Ni$_3$Sr$_4$O$_{10}$ in P2$_1$, monoclinic was studied in ML-r2SCAN meta-GGA, where its static k value equals 18.
Within ML-r²SCAN and r²SCAN+rVV10, AuCsSe$_3$ in C2/c, monoclinic is found to have a static k value of 9.
Within ML-r²SCAN+U, with HSE06's ε∞, Rh$_6$Cr$_3$AlLu$_2$O$_{18}$ in C2, monoclinic is found to have a static k value of 13.
AcCaIO$_3$ in Pc, monoclinic was studied in ML-r²SCAN+U and r²SCAN+U+rVV10, where its static k value equals 14.
BiAgTe$_2$O$_8$ in I$\bar{4}$, tetragonal was studied in ML-r2SCAN meta-GGA, where its static k value equals 34.
Ga$_3$Tl$_3$Yb$_2$O$_9$ in P2$_1$/c, monoclinic was studied in ML-r2SCAN meta-GGA, where its static k value equals 22.
Within ML-r²SCAN+U and HSE06, Ti2MnGeP2O10 in Imm2 is found to have a static k value of 12.
Ti$_{11}$Ba$_4$O$_{26}$ in P1, triclinic was studied in ML-r²SCANh, where its static k value equals 39.